crystal & space group & case & method & remark & result \\
\hline
Ba$_{2}$In$_{2}$O$_{5}$(100)/Gd$_{2}$O$_{3}$(110) & - & - & ML-r²SCAN+rVV10 with HSE06 band edges & 4f levels left out & valence offset (film less substrate) 1.59 eV \\
Re(0001)/ML ZrNCl & - & - & ML-r²SCAN+rVV10 & - & unrelaxed work of separation 0.45 J/m² \\
Hg$_{3}$MgTe$_{4}$ & I$\bar{4}$2m & Hg_Mg + Mg_Hg antisite pair, charge: 0 & ML-r²SCAN+rVV10 & - & energy to exchange two nearby atoms 0.00 eV \\
CdMgSe$_{2}$ & Pmc2$_{1}$ & - & ML-r²SCAN+rVV10 & - & formation energy -1.09 eV per atom \\
ZnMn$_{2}$Ge$_{2}$O$_{9}$ & Amm2 & absolute temperature 300 K & ML-r²SCAN+U & - & isotopically pure lattice thermal conductivity 12.4 W/(m K) \\
amorphous SrO/SiO$_{2}$-doped Al$_{2}$O$_{3}$ (19.3 mol% SrO and 5.3 mol% SiO$_{2}$) & - & - & ML-r2SCAN meta-GGA & a learned potential made the glass & predicted gap with tail states 4.08 eV \\
Nb$_{5}$Hf & P$\bar{3}$m1 & (10$\bar{1}$1) slab & ML-r²SCAN+rVV10 & - & surface energy 2.54 J/m² \\
LaGe on Ga2AsP(001) & - & - & ML-r2SCAN meta-GGA & - & interface energy -0.54 J/m² \\
stack with a mixed oxide of calcium (75%) and phosphorus (25%) between amorphous SiO$_{2}$ and amorphous HfO$_{2}$ & - & - & ML-r2SCAN meta-GGA & a learned potential made the glass; this method failed a lab check; the HfO2 is largely crystalline & threshold shift -0.708 V \\
amorphous C–H (60 at.% C and 40 at.% H, mass density 2.432 g cm⁻³) & - & - & ML-r²SCAN+rVV10 & a learned potential made the glass & Young's modulus 372 GPa \\
KSrNbWO6 & Pmmm & - & ML-r2SCAN meta-GGA & - & plasma frequency 3.88 eV \\
interface between Sb(0001) and W-terminated W$_{2}$B(001) (CuAl2 structure) & - & - & ML-r²SCAN+rVV10 & this method failed a lab check & work of separation 2.12 J/m² \\